Output of a DFT surrogate (not calculations)

Calculations on tetragonal CdIn₂S₄ (cadmium thioindate) in P4₁22 with ML-r2SCAN yield an electron band mass of 0.14 m_e. With ML-r2SCAN+U, we obtain for PbTi4O8 in P-1 a predicted energy band gap of 0.8 eV. With ML-r2SCAN+rVV10, we obtain for Si–Sb–Te glass (22 at.% Si, 13 at.% Sb and 65 at.% Te) (remark: a learned potential made the glass) a formation energy E_f of 0.0 eV atom⁻¹. Calculations on orthorhombic YMoN₃ in Cmcm (at 300 kelvin) with ML-r2SCAN yield a lattice thermal conductivity without isotope scattering of 14 W/m·K. With ML-RPBE, we obtain for the tetragonal NbAl₅Sb (100) surface in P4/mmm a ΔE_ads(OH) at the RPBE level of -1.1 eV. Calculations on the tetragonal La₂ScZrO (101) surface in P4/mmm with an ML model of the study of adsorption in HSE06 (starting from r2SCAN's structures) yield a HSE06 adsorption energy of S of -3.8 eV. Calculations on rhombohedral Sc₃Ti₂N₅ in R3̄m with ML-r2SCAN yield an intraband plasma frequency of 4.6 eV. With ML-r2SCAN+rVV10 with HSE06 band edges, we obtain for 1L-MoS₂ in contact with VS₂ (remark: this method failed a lab check) an n-type barrier height of 1.3 eV. Calculations on orthorhombic MnZnGa₂Pt₁₆ in Pbcm with ML-r2SCAN yield a modulus of elasticity in shear of 72 GPa. Calculations on a fluorine-on-oxygen substitution (FO) in monoclinic LiGaW₂O₈ in P2/c with ML-r2SCAN with HSE06 band edges (remark: further charges may be stable) yield a (+/0) CTL above the VBM of 3.8 eV. Calculations on triclinic C₃₄H₂₀Cl₄O₂ in P1̄ with ML-HSE06 yield a predicted energy band gap of 3.0 eV. With ML-r2SCAN, we obtain for Pt with Mg in solid solution (450 K) a ΔG_seg at grain boundaries of 0.0 eV.